Formula  Space group  Method  Mean imaginary dielectric constant ε₂ due to interband transitions at wavelengths of 800 to 2500 nm
Sr2ScPt4Zn3  P-4m2  ML-r2SCAN meta-GGA  36
NaBi3S4  Pm-3m  ML-r2SCAN meta-GGA  8
Ni6PdAl  P4/mmm, tetragonal  ML-r2SCAN meta-GGA  49
CrCoPt2  I4/mmm  ML-r2SCAN meta-GGA  43
LaY3In2Rh4  Immm, orthorhombic  ML-r2SCAN meta-GGA  35
CrRh3Pt2  Cmmm, orthorhombic  ML-r2SCAN meta-GGA  82
Y6Ga2TeS3  C2/m  ML-r2SCAN meta-GGA  22
Pd3RuGa  Cmcm  ML-r2SCAN meta-GGA  58
Be3ZnCu4Te8  I-42d, tetragonal  ML-r²SCAN+rVV10  14
Ti2NbCN2  R-3m, rhombohedral  ML-r2SCAN meta-GGA  17
Ti2SbAl  Amm2, orthorhombic  ML-r2SCAN meta-GGA  36
CuAu3Ga  C2/c, monoclinic  ML-r2SCAN meta-GGA  43
TiSbTe  Immm  ML-r²SCAN+rVV10  26
Ba3Zn9Ga2  Immm, orthorhombic  ML-r2SCAN meta-GGA  44
ScTaZn4  F-43m, cubic  ML-r2SCAN meta-GGA  38
SrMoGa4  Cmcm  ML-r2SCAN meta-GGA  36